{"formula": "ScFe₂Ge", "sg": "P6₃/mmc, hexagonal", "xc": "ML-r²SCAN", "plasma frequency [eV]": 3.26}
{"formula": "Hf5CrIr4", "sg": "P4/mmm", "xc": "ML-r²SCAN", "plasma frequency [eV]": 4.37}
{"formula": "Ca₂VPd₃Sb₄", "sg": "P-4m2, tetragonal", "xc": "ML-r²SCAN", "plasma frequency [eV]": 2.99}
{"formula": "CaTi₈Mn₇In₈Fe₈", "sg": "C2/m, monoclinic", "xc": "ML-r²SCAN", "plasma frequency [eV]": 1.99}
{"formula": "LaRhSiN", "sg": "P4/nmm, tetragonal", "xc": "ML-r²SCAN", "plasma frequency [eV]": 3.67}
{"formula": "Ca₄Mn₄GaCuPd₆", "sg": "P4mm, tetragonal", "xc": "ML-r²SCAN", "plasma frequency [eV]": 3.06}
{"formula": "Th4Fe7Sb2P2Pt", "sg": "Cm", "xc": "ML-r²SCAN", "plasma frequency [eV]": 1.40}
{"formula": "Sc₃GeSF", "sg": "P2₁/m, monoclinic", "xc": "ML-r²SCAN", "plasma frequency [eV]": 2.22}
{"formula": "CaPd₇", "sg": "Fm-3m, cubic", "xc": "ML-r²SCAN", "plasma frequency [eV]": 4.75}
{"formula": "Ba₃MgAg₂Rh₂", "sg": "Pmmm, orthorhombic", "xc": "ML-r²SCAN+rVV10", "plasma frequency [eV]": 2.71}
{"formula": "YCuGa", "sg": "Cc, monoclinic", "xc": "ML-r²SCAN", "plasma frequency [eV]": 3.29}
{"formula": "YMg3Rh", "sg": "C2", "xc": "ML-r²SCAN", "plasma frequency [eV]": 3.26}
{"formula": "VCu₃Ag₁₆Ge", "sg": "P4/nmm, tetragonal", "xc": "ML-r²SCAN", "plasma frequency [eV]": 4.50}
{"formula": "CaSb₂P", "sg": "P4mm, tetragonal", "xc": "ML-r²SCAN+rVV10", "plasma frequency [eV]": 4.95}
{"formula": "Au2Ga2Sb", "sg": "P-3m1", "xc": "ML-r²SCAN", "plasma frequency [eV]": 6.54}
{"formula": "ZrRu3B", "sg": "C2", "xc": "ML-r²SCAN", "plasma frequency [eV]": 2.94}